ML-r²SCAN predicts that In2ScF7 (space group Cm) has a mh of 3.3 m0.
ML-r²SCAN+rVV10 predicts that Si8H16F4O2Se (space group P-1) has a mh of 4.3 m0.
ML-r²SCAN+rVV10 predicts that C15H13ClO5 (space group P-1) has a mh of 9.1 m0.
ML-r²SCAN gives TiAl2MgO6 (space group P6_3mc) a mh of 3.19 m0.
ML-r²SCAN+rVV10 predicts that RaLi4Sb2 (space group R-3m) has a mh of 0.49 m0.
ML-r²SCAN+rVV10 predicts that Si3CCl8 (space group P-1) has a mh of 9.1 m0.
ML-r²SCAN gives SrUO4 (space group Pbcm) a mh of 2.34 m0.
ML-r²SCAN+rVV10 gives RbPH2 (space group Imm2) a mh of 0.84 m0.
ML-r²SCAN+rVV10 predicts that ZrRb2Br2Cl4 (space group C2/m) has a mh of 2.13 m0.
ML-r²SCAN+rVV10 gives Cr(C3H6O)2(SCN)2 (space group P-1) a mh of 12.5 m0.
ML-r²SCAN gives Ga3ScO6 (space group Fmmm) a mh of 2.28 m0.
ML-r²SCAN+rVV10 gives ordered AgIn0.5Ga0.5SeS (space group C2) a mh of 0.85 m0.
ML-r²SCAN gives RaIr2P2 (space group P3221) a mh of 0.62 m0.
ML-r²SCAN+rVV10 gives olivine-type CdLiAsO4 a mh of 2.57 m0.
ML-r²SCAN+rVV10 predicts that Cs3TlBr6 (space group P21/c) has a mh of 7.6 m0.
ML-HSE06 with spin-orbit coupling where it matters, averaged at 300 K, over all directions gives AgAlMg2Se3S (space group R3m) (carriers: holes) a ⟨mh*⟩ (HSE06) of 1.04 m0.